Rough figures, taken from calculations and perturbed at random

| Formula | Symmetry | System | Theory | Remark | (+/2-) thermodynamic transition level above the valence band edge [eV] |
|---|---|---|---|---|---|
| monoclinic hafnium dioxide | P2₁/c, monoclinic | pair made of a Hf vacancy defect and W incorporated on the Hf sublattice | approximate HSE | the host may rearrange around W_Hf–v_Hf(+1); W_Hf–v_Hf can rearrange into a lower defect | 1.51 |